Estimated by a model fitted to DFT

{"formula": "wurtzite ZnO", "case": "Cu_Zn-Hf_Zn complex", "xc": "estimated HSE06", "neutral-state association energy [eV]": 0.81}